Estimated by a model fitted to DFT

Calculations on a hexagonal Ti2GaC(0001)/hexagonal YGa2(10-11) junction with ML-predicted r²SCAN+rVV10 yield a work of interfacial separation of 3.32 J/m².